Surrogate-model predictions

ML-r2SCAN+rVV10 predicts that cubic Mo$_{3}$Si (110)/CsCl-type PrCd (110) has a work of separation of 3.1 J/m². ML-r2SCAN+rVV10 gives Im-3m Ir3Ge7(100) on Pm-3m VRh3(100) a work of separation of 3.9 J/m². ML-r2SCAN+rVV10 predicts that tetragonal W$_{5}$Si$_{3}$ (110)/cubic antiperovskite Ca$_{3}$PN (110) (remark: this method failed a lab check: work of separation) has a work of separation of 2 J/m². ML-r2SCAN+rVV10 predicts that a film of Rh (111) on W-ended tungsten carbide-type WC (0001) (remark: this method has passed no lab check, and failed one on pairs that react) has a work of separation of 5.8 J/m². ML-r2SCAN+rVV10 gives zircon-type ZrSiO$_{4}$ (110)/PbFCl-type BaHBr (001) a work of separation of 0.4 J/m². ML-r2SCAN+rVV10 predicts that R-3m Sb(0001) on P6/mmm LaCu2(10-10) has a work of separation of 1.8 J/m². ML-r2SCAN+rVV10 predicts that P212121 Ag2SiO3(001) on Fm-3m ZrO2(111) has a work of separation of 0.6 J/m². ML-r2SCAN+rVV10 predicts that a film of Fe (110) on rock salt-type CaO (110) (remark: this method failed a lab check: a work of adhesion's change between two substrates) has a work of separation of 1.8 J/m². ML-r2SCAN+rVV10 gives α-MoGe$_{2}$ (001)/hexagonal Zr (10$\bar{1}$0) a work of separation of 4 J/m². ML-r2SCAN+rVV10 predicts that C15 YRh$_{2}$ (111)/CsCl-type YbIn (110) has a work of separation of 2.7 J/m². ML-r2SCAN+rVV10 predicts that a film of Cd (0001) on C40-type NbSi$_{2}$ (11$\bar{2}$1) (remark: this method has passed no lab check, and failed one on pairs that react) has a work of separation of 1.8 J/m². ML-r2SCAN+rVV10 predicts that orthorhombic Ru$_{2}$Si (001)/rutile IrO$_{2}$ (100) has a work of separation of 3.3 J/m². ML-r2SCAN+rVV10 gives body-centered tetragonal In (001)/orthorhombic TiSi (001) a work of separation of 1.7 J/m². ML-r2SCAN+rVV10 predicts that rutile RuO$_{2}$ (101)/tetragonal Ta$_{3}$B$_{2}$ (111) has a work of separation of 4.6 J/m². ML-r2SCAN+rVV10 gives orthorhombic NiGe (011)/cubic LaCd (110) a work of separation of 2.7 J/m². ML-r2SCAN+rVV10 predicts that FeB-type ZrGe (110)/orthorhombic NdGaO$_{3}$ (001) (remark: this method failed a lab check: work of separation) has a work of separation of 2 J/m². ML-r2SCAN+rVV10 gives P63/mmc Ti(0001) on C2/m NbSb2(20-1) a work of separation of 3.1 J/m². ML-r2SCAN+rVV10 predicts that bcc Na (111)/cubic HfRu (111) has a work of separation of 1.6 J/m². ML-r2SCAN+rVV10 predicts that fcc Au (111)/cubic HfC (100) has a work of separation of 1.8 J/m². ML-r2SCAN+rVV10 predicts that cubic LaSb (100)/hexagonal Ti$_{2}$GaC (10$\bar{1}$0) has a work of separation of 1.4 J/m². ML-r2SCAN+rVV10 predicts that C15 ZrW$_{2}$ (110)/cubic Cs$_{2}$PbCl$_{6}$ (100) (remark: this method failed a lab check: work of separation) has a work of separation of 0.9 J/m². ML-r2SCAN+rVV10 gives β-Ta$_{2}$N (0001)/tetragonal CdZnTe$_{2}$ (001) [zincblende (100)] (remark: this method failed a lab check: work of separation) a work of separation of 2.2 J/m². ML-r2SCAN+rVV10 predicts that fcc Au (100)/skutterudite IrAs$_{3}$ (100) (remark: this method failed a lab check: work of separation) has a work of separation of 1.8 J/m². ML-r2SCAN+rVV10 predicts that cubic ZrIr$_{3}$ (100)/monoclinic InGa$_{3}$N$_{4}$ (010) [wurtzite (11-20)] (remark: this method failed a lab check: work of separation) has a work of separation of 3.9 J/m². ML-r2SCAN+rVV10 predicts that orthorhombic ScGe (111)/cubic TiC (100) has a work of separation of 1.8 J/m². ML-r2SCAN+rVV10 gives tetragonal BaNb$_{7}$O$_{9}$ (001)/hexagonal Nb$_{4}$AlC$_{3}$ (0001) a work of separation of 1.9 J/m². ML-r2SCAN+rVV10 gives orthorhombic SrSn (010)/orthorhombic W$_{2}$C (010) a work of separation of 2.3 J/m². ML-r2SCAN+rVV10 predicts that Fm-3m SnF3(100) on Imma Zn2SnO4(001) [spinel (100)] has a work of separation of 1 J/m². ML-r2SCAN+rVV10 predicts that orthorhombic FeAl$_{3}$Si$_{2}$ (001)/cubic NaBr (100) (remark: this method failed a lab check: work of separation) has a work of separation of 0.4 J/m². ML-r2SCAN+rVV10 predicts that Fd-3m LaRu2(110) on P63/mcm Hf5Ge3(10-10) has a work of separation of 4.9 J/m². ML-r2SCAN+rVV10 predicts that cubic BaMoO$_{3}$ (100)/cubic LaPd$_{3}$ (110) has a work of separation of 2.2 J/m². ML-r2SCAN+rVV10 predicts that a film of Al (111) on N-ended δ-MoN-type MoN (11$\bar{2}$0) (remark: this method has passed no lab check, and failed one on pairs that react) has a work of separation of 2 J/m².